These calculated values have been blurred a little, so none is exact

Q: What does approximate HSE06 give for a Ti atom occupying a Hf lattice site in monoclinic HfO2?
A: The trap level Et − Ev (+/0) is 0.39 eV.

Q: What does approximate HSE06 give for a H interstitial defect paired with a Mo atom occupying an In lattice site in bixbyite In2O3?
A: The pairing energy (positive means attraction) for (Mo_In–H_i)^{••} formed from Mo_In^{•} + H_i^{•} is -0.35 eV.

Task: estimate the approximate HSE06 result for Sn on Ga's site next to Ti on Ga's site in β-Ga2O3 (space group C2/m).
Answer: pairing energy (positive means attraction) for (Sn_Ga–Ti_Ga)^{••} formed from Sn_Ga^{•} + Ti_Ga^{•} -0.89 eV

Q: What does approximate HSE06 give for a Mg atom occupying a Ti lattice site paired with a Ga atom occupying a Ti lattice site in rutile (TiO2) (remark: sensitive to the host's soft mode; the host may rearrange around Ga_Ti–Mg_Ti(+2); Ga_Ti–Mg_Ti(0) may not be converged)?
A: The trap level Et − Ev (2+/0) is 0.55 eV.

Q: What does approximate HSE06 give for Sn on a lattice site paired with S on a lattice site in cubic diamond (C)?
A: The pairing energy (positive means attraction) for (S_C–Sn_C)^{•} formed from S_C^{•} + Sn_C^{×} is -0.84 eV.

Q: What does approximate HSE06 give for a Si atom occupying a B lattice site paired with a C atom occupying a N lattice site in c-BN?
A: The pairing energy (positive means attraction) for neutral defects is 5.97 eV.

Task: estimate the approximate HSE06 result for a H interstitial defect paired with an Al-site vacancy in θ-Al2O3 (space group C2/m).
Answer: trap depth Ec − Et (0/-) 5.8 eV

Q: What does approximate r2SCAN give for interstitial O (O_i) diffusion in 4H-SiC (neutral charge state)?
A: The energy barrier for migration within the (0 0 1) plane is 2.25 eV.

Task: estimate the approximate HSE06 result for a F interstitial defect paired with a Si vacancy in Si-I.
Answer: pairing energy (positive means attraction) for (V_Si–F_i)^{×} formed from V_Si′ + F_i^{•} 2.19 eV

Task: estimate the approximate HSE06 result for a Sc atom occupying a Zr lattice site paired with a C atom occupying an O lattice site in monoclinic ZrO2 (remark: C_O–Sc_Zr(+3) has rearranged away from the named sites).
Answer: trap level Et − Ev (3+/+) 3.96 eV

Q: What does approximate HSE06 give for a Li interstitial defect paired with a C atom occupying a Si lattice site in α-quartz SiO2 (space group P3221) (remark: C_Si–Li_i can rearrange into a lower defect)?
A: The trap level Et − Ev (+/0) is 5.79 eV.

Task: estimate the approximate r2SCAN result for interstitial Mn (Mn_i) diffusion in zircon-type HfSiO4 (neutral charge state, unpaired electrons: 3).
Answer: migration barrier along [0 0 1] 0.05 eV

Task: estimate the approximate HSE06 result for Al on Hf's site next to interstitial H in HfZrO4 (space group Pc) (an ordered alloy).
Answer: pairing energy (positive means attraction) for (Al_Hf–H_i)′′ formed from Al_Hf′ + H_i′ 0.25 eV

Task: estimate the approximate HSE06 result for a Mg atom occupying a Si lattice site paired with a B atom occupying a Si lattice site in beta-Si3N4.
Answer: trap level Et − Ev (0/2-) 0.76 eV

Q: What does approximate HSE06 give for a Zr atom occupying a La lattice site paired with a F atom occupying an O lattice site in hexagonal La2O3 (remark: a level of F_O–Zr_La(-2) may be missing)?
A: The pairing energy (positive means attraction) for (F_O–Zr_La)′′ formed from F_O′ + Zr_La′ is 0.52 eV.

Task: estimate the approximate HSE06 result for a S atom occupying an O lattice site paired with a N atom occupying an O lattice site in wurtzite ZnO (remark: N_O–S_O can rearrange into a lower defect).
Answer: pairing energy (positive means attraction) for neutral defects 0.13 eV

Q: What does approximate HSE06 give for O vacancy in cubic Y2O3 (space group Ia-3) (remark: at or just beyond a band edge in HSE06)?
A: The trap level Et − Ev (-/2-) is 6.21 eV.

Q: What does approximate HSE06 give for a Nb atom occupying a Ti lattice site paired with a La atom occupying a Sr lattice site in tetragonal SrTiO3 (remark: sensitive to the host's soft mode; the perfect host can distort, which the reference lacks)?
A: The pairing energy (positive means attraction) for neutral defects is -0.44 eV.

Task: estimate the approximate HSE06 result for a C atom occupying a P lattice site paired with a Be atom occupying an In lattice site in zinc-blende InP (space group F-43m).
Answer: pairing energy (positive means attraction) for (Be_In–C_P)′′ formed from Be_In′ + C_P′ -0.13 eV

Task: estimate the approximate HSE06 result for interstitial Pt (Pt_i) diffusion in wurtzite BeO (2+ charge state).
Answer: migration energy (Em) for three-dimensional transport 1.54 eV

Task: estimate the approximate r2SCAN result for Sb migration by the interstitial mechanism in GaN (space group P63mc) (wurtzite, charge -1) (remark: In r2SCAN a form with the displaced host atom further from the guest, or the host further rearranged, lies up to 0.3 eV below the lowest compact form).
Answer: energy barrier for migration within the (0 0 1) plane 2.25 eV

Q: What does approximate HSE06 give for a Na atom occupying a Cd lattice site paired with an Ag atom occupying a Cd lattice site in zinc-blende CdTe?
A: The trap depth Ec − Et (0/2-) is 0.63 eV.

Q: What does approximate r2SCAN give for interstitial Mn (Mn_i) diffusion in ordered zinc-blende SiGe (neutral charge state, unpaired electrons: 3)?
A: The migration energy (Em) for three-dimensional transport is 0.8 eV.

Q: What does approximate r2SCAN give for K migration by the interstitial mechanism in ZnTe (space group F-43m) (zinc-blende, charge +1) (remark: The lowest form's or the saddle's largest moves, in the smaller cell and then in HSE06, add up to over 0.8 Å, so HSE06's value is less sure)?
A: The migration energy (Em) for three-dimensional transport is 0.75 eV.

Q: What does approximate HSE06 give for an O-site vacancy paired with a Si atom occupying a Ga lattice site in InGaZnO4 (space group P2/m) (compositionally ordered alloy)?
A: The pairing energy (positive means attraction) for EF = Ev + Eg/2 is -0.59 eV.

Task: estimate the approximate HSE06 result for In on a lattice site paired with In on a lattice site in diamond-cubic Ge (space group Fd-3m).
Answer: trap level Et − Ev (-/2-) 0.53 eV

Task: estimate the approximate HSE06 result for an Y atom occupying a Ca lattice site paired with an O atom occupying a F lattice site in α-CaF2.
Answer: pairing energy (positive means attraction) for neutral defects 5.79 eV

Q: What does approximate HSE06 give for a F atom occupying an O lattice site paired with a F atom occupying an O lattice site in ZrSiO4 (space group I41/amd) (remark: the host may rearrange around F_O–F_O(-1))?
A: The trap level Et − Ev (-/2-) is 6.35 eV.

Task: estimate the approximate HSE06 result for a P-site vacancy paired with an O atom occupying a P lattice site in zinc-blende GaP (space group F-43m) (remark: O_P–v_P(-2) can rearrange into a lower defect; O_P–v_P can rearrange into a lower defect; v_P(-3) can rearrange into a lower defect; v_P can rearrange into a lower defect; a lower state of v_P(-3) may be missing).
Answer: pairing energy (positive means attraction) for n-type limit, EF = Ec 0.87 eV

Task: estimate the approximate HSE06 result for Hf on Al's site next to a vacancy of Al in wurtzite AlN (space group P63mc) (remark: v_Al can rearrange into a lower defect).
Answer: pairing energy (positive means attraction) for (Hf_Al–V_Al)^{••} formed from Hf_Al^{•} + V_Al^{•} -0.61 eV

Task: estimate the approximate r2SCAN result for the Nb–vacancy pair moving on the Ti sublattice in hcp Ti.
Answer: energy barrier for migration within the (0 0 1) plane 0.94 eV

Task: estimate the approximate HSE06 result for an O-site vacancy paired with an Al atom occupying a Sn lattice site in rutile SnO2 (space group P42/mnm).
Answer: trap level Et − Ev (2+/+) 0.3 eV